1. SiSe₂(110) (Ibam) contacted by C(0001) (P6₃/mmc): ML-r²SCAN+rVV10 with HSE06 band edges (remark: this method failed a lab check) ΦBn 0.77 eV
2. Ge₂OF₂ [C2/m]: ML-r²SCAN+rVV10 effective mass of holes 1.73 mₑ
3. Mg₂ZnGa₃ [Cm], Ga–Mg antisite pair, charge: 0: ML-r2SCAN close anti-site pair energy 0.73 eV
4. Y16Co3Si10 [P4/mmm], (101) surface: ML-r2SCAN work function Φ 3.31 eV
5. interface of Zn₀.₁₂₅Cd₀.₁₈₇₅Mg₀.₆₈₇₅S with GaAs, strained to GaAs (001): ML-HSE06 + SOC (remark: this method failed a lab check) conduction band offset (GaAs relative to Zn₀.₁₂₅Cd₀.₁₈₇₅Mg₀.₆₈₇₅S) -0.21 eV
6. Rb₂ScCuGe₅Te₇S [R3m]: ML-HSE06 estimated bandgap 1.27 eV
7. SiGe7Br4Cl28 [Cm]: ML-r²SCAN+rVV10 (remark: without LO-TO splitting) highest-frequency Γ mode without LO–TO splitting 503 cm⁻¹
8. glassy GeTeSeS (atomic ratio Ge:Te:Se:S = 21:11:53:15): ML-r²SCAN+rVV10 (remark: a learned potential made the glass) tensile modulus 13.7 GPa
9. glassy Ti–Ca–O–N (31.6 at.% Ti, 6.5 at.% Ca, 46.4 at.% O and 15.5 at.% N): ML-r²SCAN+rVV10 (remark: a learned potential made the glass) mass per unit volume 3.89 g/cm^3
10. glassy SiSbTeSe (atomic ratio Si:Sb:Te:Se = 11:38:23:28): ML-HSE06 (remark: a learned potential made the glass) estimated electronic gap not counting tail states 1.60 eV
11. DyLi₃Te₃ [Amm2]: ML-r²SCAN+rVV10, averaged at 300 K average hole effective mass 0.49 mₑ
12. BL MoO₃: ML-r²SCAN+rVV10 (remark: this method failed a lab check) work of separation W_sep 0.381 J/m2